Estimates, from a fitted model

Columns: ML-estimated room-temperature thermal conductivity [W/(m K)]; ML-estimated formation enthalpy [eV/atom]; ML-estimated bulk modulus [GPa]; ML-estimated average volume per atom [Å³]; ML-estimated highest phonon frequency [cm^-1]
CrOF (Pmmn, no. 59): 9.1 -2.64 110 10.91 688
YbCa2Sb2: 1.79 -1.20 43 31.2 191
Ba5Ge2C2O13: 1.76 -2.64 62 16.15 1353
Sc0.5Lu1.5Ge2O7: 3.59 -2.89 160 12.62 918
FeGeSiAs: 6.8 -0.20 100 15.68 454
Ho3NbSe7: 0.74 -1.65 67 23.1 263
Ba3NaBe3B3O9F4: 2.01 -3.23 72 12.35 1427
Sb3Pd: 12.1 -0.28 80 24.7 184